Calculated results with some random noise added

approximate HSE06 run on HfZrO4 (Pc), Al on Zr's site next to Al on Zr's site, an ordered alloy (remark: the host may rearrange around Al_Zr–Al_Zr(0)) finished: energy of the 0/-2 transition above the valence band top = 1.56 eV
approximate HSE06 run on m-HfO2, Ca on Hf's site next to Ti on Hf's site (remark: the host may rearrange around Ca_Hf–Ti_Hf(+2); the host may rearrange around Ca_Hf–Ti_Hf(+1)) finished: transition level above valence band (+2/+1) = 0.15 eV
approximate HSE06 run on c-Si, Al_Si-Fe_i pair (remark: at or just beyond a band edge in HSE06) finished: (0/-1) level measured from the valence band maximum = 1 eV